Machine-learning estimates, not calculations

Co₂Al₉(101) grown on HgPo(110) by ML-predicted r2SCAN+rVV10 -> work of separation 1.88 J/m²
TaSi₂(101̄0) grown on AlInAs₂(100) [zincblende (110)] by ML-predicted r2SCAN+rVV10 (remark: this method failed a lab check: work of separation) -> work of separation 1.79 J/m²
P63/mmc Mg(0001) on P-3m1 BaMg2Sb2(0001) by ML-predicted r2SCAN+rVV10 (remark: this method failed a lab check: work of separation) -> work of separation 0.71 J/m²
NdGa₂(0001) grown on SrIn₂P₂(0001) by ML-predicted r2SCAN+rVV10 (remark: this method failed a lab check: work of separation) -> work of separation 2.67 J/m²
Y₃Ge₅(011) grown on HfSe₃(101) by ML-predicted r2SCAN+rVV10 (remark: this method failed a lab check: work of separation) -> work of separation 0.96 J/m²
Pt₂Ge₃(100) grown on InSb(110) by ML-predicted r2SCAN+rVV10 (remark: this method failed a lab check: work of separation) -> work of separation 1.34 J/m²
SrMg(110) grown on InGaP₂(001) [zincblende (100)] by ML-predicted r2SCAN+rVV10 (remark: this method failed a lab check: work of separation) -> work of separation 1.7 J/m²
P42/mnm ZnF2(100) on Pm-3m LaAlO3(110) by ML-predicted r2SCAN+rVV10 -> work of separation 2.07 J/m²